Formula; Space group; Functional; Remark; Predicted band gap [eV]
cubic Ta₃IrAl₂C; Fd3̄m, cubic; ML-HSE06; -; 0.00
Y8Ge9Te6AsSe3; R3m; ML-HSE06; -; 0.00
monoclinic Pr₂SbNbO₈; C2, monoclinic; ML-HSE06; 4f levels left out; 4.64
triclinic CsCaAlSbP; P1̄, triclinic; ML-G0W0 with spin-orbit coupling; -; 1.84
orthorhombic Ni₃O₄; Cmmm, orthorhombic; ML-HSE06; -; 2.17
tetragonal Ca₅Ir₂Bi; I4/mcm, tetragonal; ML-HSE06; -; 0.00
monoclinic AgAuTeS₃; P2₁/m, monoclinic; ML-HSE06; -; 0.48
tetragonal BaGe₄Te₅; I4mm, tetragonal; ML-HSE06; -; 0.84
trigonal MgGa₂C₂; P3̄m1, trigonal; ML-HSE06+D3; -; 1.78
tetragonal TlAlSe₂; I4/mcm, tetragonal; ML-DD-RSH-CAM with spin-orbit coupling; -; 1.28
orthorhombic RuCd₇As₁₆; I222, orthorhombic; ML-HSE06; -; 0.80
monoclinic Cr₄OF₁₁; P2, monoclinic; ML-HSE06; -; 2.70
CsMn3AuS4; Ima2; ML-HSE06; -; 2.71
rhombohedral Sr₂Mg₅Al₆Si₇O₃₀; R3m, rhombohedral; ML-GW (G0W0 from r2SCAN); -; 8.23
monoclinic Tl₂SbBr₅; C2, monoclinic; ML-HSE06; -; 2.34
tetragonal sodium bismuth sulfide; P4₁2₁2, tetragonal; ML-HSE06 with spin-orbit coupling; -; 1.19